## junction between Si1−xGex (x = 0.90625) and Si on Si0.5625Ge0.4375(110)
ML-HSE06+SOC results
remark: this method failed a lab check
CBO (Si relative to Si0.09375Ge0.90625): -0.39 eV